Estimates, from a fitted model

For each compound: ML-estimated static dielectric constant ε(0); ML-estimated band gap [electron volts]; ML-estimated point of fusion [K]; ML-estimated modulus of compression [GPa]; ML-estimated thermal conductivity [W/m·K]
FeLuCaS₄, 13.6 1.4 1515 64 1.89
Zn0.19Cd0.81As2 (I4122), 17.2 1.0 888 46 1.92
Nb₂ScHoSe₈, 23.5 0.71 1483 57 1.33
CaBr₂O₆, 6.8 5.4 726 30 1.96
BaBrCl (barium chlorobromide), 8.0 6.9 1115 32 1.05
WCrBiAgO₈, 29.2 2.2 1082 90 1.07
CaW₀.₉₅Mo₀.₀₅O₄, 10.6 4.6 1715 80 3.20
Tl3RhN6O12, 9.6 2.2 556 28 1.15
Co₂MgTeO₆, 10.7 2.5 1759 160 5.01
ErSr₄B₃O₁₀, 10.5 6.0 1804 80 1.56
PbSn0.09Mn0.91O3, 62 1.9 1335 90 1.64
La₀.₂Ba₀.₈MnO₃, 30.5 1.9 1793 130 2.28
RbSm₂HO₃, 16.4 4.2 1749 74 1.73
FeCoMo3O8, 14.3 1.1 1506 150 4.36
PbTi₀.₈₄Hf₀.₁₆O₃, 121 3.8 1387 77 1.75
Na₂Pt₀.₀₄Cd₀.₉₆Cl₄, 6.4 4.2 776 24 1.04
Ba₁.₁₄Ca₀.₈₆YbNbCe₀.₀₁₈O₆.₀₄ (Fm3̄m, No. 225), 33.7 3.9 2412 130 2.64
CrLi₃NO₃, 7.6 3.1 1354 59 3.53
EuGeO₃, 13.3 2.2 1703 130 4.91
TiTaGaO6, 35.8 3.5 1745 210 3.92
AsPrSe, 21.0 0.9 1884 79 1.93
TiNF, 34.8 2.1 1607 130 7.3
SrTePdO₆, 9.8 2.0 1484 90 4.82
LiVH₂O₂, 8.5 2.3 1080 57 3.67